Estimates, from a fitted model

For each compound: ML-estimated energy gap [eV]; ML-estimated modulus of compression [gigapascals]; ML-estimated Debye θ [kelvin]; ML-estimated heat conductivity [W/m·K]
BaCa2Sb2 is 1.74 30.4 210 2.88
RuS$_{1.56}$O$_{0.39}$ is 1.38 195 510 12.6
CsGdCd$_{0.98}$Hg$_{0.02}$Te$_3$ is 2.09 19.5 130 0.65
Na$_2$Ba$_{2.95}$Pb$_{0.05}$C$_3$O$_9$F$_2$ is 5.44 55 330 1.28
Pd$_2$SeBr$_6$ is 1.70 16.1 130 1.61
P4/nmm DyFO is 6.71 140 400 4.76
RbLiZnS2 is 3.76 36.9 300 1.78
CsNa1.8K0.2Sb is 0.86 18.0 160 0.59
CsSn$_{0.1}$Ge$_{0.9}$Br$_3$ is 2.36 14.1 140 0.430
Pbca Pd(VS$_3$)$_2$ is 0.66 42.4 270 14.6
NdTmSe$_3$ is 1.57 70 230 1.13
Cu$_{0.9}$Rb$_{0.1}$SbS$_2$ is 1.48 41.9 250 1.10
Yb$_2$V$_3$S$_6$ is 0.69 82 320 2.67
Co$_3$Bi$_2$S$_6$ is 0.43 67 270 1.58
CsCrSe2 is 1.34 43.7 220 1.38
Rb$_2$TiZn$_2$S$_4$ is 2.38 29.0 230 1.29